These calculated values have been blurred a little, so none is exact

At the approximate r2SCAN level, the -4 state of Be_Al bound to a nearest-neighbour Al vacancy in Al2O3 (θ-phase) (remark: The guest and the vacancy have formal charges of one sign, so they may repel, and be kept together only by the definition) shows a diffusion barrier (along [0 1 0]) of 2.26 eV.
At the approximate r2SCAN level, interstitial Al atoms, q = +1 in zinc-blende GaSb shows a long-range migration barrier (in all three dimensions) of 1.65 eV.
According to approximate HSE06, Sn atom at an interstitial site with charge +4 in HfSiO4 (I41/amd) (zircon-type) has a diffusion barrier (along [0 0 1]) of 0.67 eV.
According to approximate r2SCAN, the +4 state of Si interstitial in polar orthorhombic HfO2 has an energy barrier for diffusion (excluding formation) (along [0 0 1]) of 2.13 eV.